Surrogate-model predictions (not first-principles results):

ML-r2SCAN run on hydrogen in copper at 800 K finished: Gibbs free energy of grain boundary segregation = -0.20 eV
ML-r2SCAN run on tin in aluminum at 500 K finished: Gibbs free energy of grain boundary segregation = -0.67 eV
ML-r2SCAN run on iron in iridium at 650 K finished: Gibbs free energy of grain boundary segregation = -0.16 eV
ML-r2SCAN run on Tl in W at 600 K finished: Gibbs free energy of grain boundary segregation = -1.89 eV
ML-r2SCAN run on strontium in iridium at 450 K finished: Gibbs free energy of grain boundary segregation = -2.29 eV
ML-r2SCAN run on osmium in molybdenum at 800 K finished: Gibbs free energy of grain boundary segregation = -0.87 eV
ML-r2SCAN run on calcium in copper at 700 K finished: Gibbs free energy of grain boundary segregation = -1.35 eV
ML-r2SCAN run on palladium in cobalt at 450 K finished: Gibbs free energy of grain boundary segregation = -0.32 eV
ML-r2SCAN run on bismuth in nickel at 750 K finished: Gibbs free energy of grain boundary segregation = -1.14 eV
ML-r2SCAN run on lead in silver at 850 K finished: Gibbs free energy of grain boundary segregation = -0.28 eV
ML-r2SCAN run on Ti in Mo at 800 K finished: Gibbs free energy of grain boundary segregation = -0.10 eV
ML-r2SCAN run on nickel in titanium at 600 K finished: Gibbs free energy of grain boundary segregation = -0.63 eV